ML-r²SCAN with HSE06 band edges predicts that Ni on Sr's site in SrSeO3 (P21/m) (in the growth that favours it most) (remark: further charges may be stable) has a midgap formation energy of 1.5 eV. ML-r²SCAN+rVV10 with HSE06 band edges predicts that Sb substituting for Te (Sb_Te) in orthorhombic KNaTe3Zr (Cmme) (in the growth that favours it most) (remark: further charges may be stable) has a midgap formation energy of 1.0 eV. ML-r²SCAN+rVV10 with HSE06 band edges predicts that interstitial Co in Cs5Nb2S4Cl9 (Immm) (in the growth that favours it most) (remark: further charges may be stable) has a midgap formation energy of 2.2 eV. ML-r²SCAN+rVV10 with HSE06 band edges predicts that an Au-on-Zn antisite (Au_Zn) in triclinic Au2GeS4Zn (P-1) (in the growth that favours it most) (remark: further charges may be stable) has a midgap formation energy of 0.5 eV. ML-r²SCAN with HSE06 band edges gives F substituting for O (F_O) in rhombohedral B2BiO6Sc (R-3) (in the growth that favours it most) (remark: further charges may be stable) a midgap formation energy of 1.0 eV. ML-r²SCAN with HSE06 band edges predicts that Cl on O's site in Ca11Al14O32 (C2) (in the growth that favours it most) (remark: further charges may be stable) has a midgap formation energy of -0.3 eV. ML-r²SCAN+rVV10 with HSE06 band edges gives Sb substituting for Te (Sb_Te) in tetragonal AgTe2Y (P-421m) (in the growth that favours it most) (remark: further charges may be stable) a midgap formation energy of 1.0 eV. ML-r²SCAN+rVV10 with HSE06 band edges gives Li substituting for Hg (Li_Hg) in cubic Cd3HgTe4 (P-43m) (in the growth that favours it most) (remark: further charges may be stable) a midgap formation energy of 0.2 eV.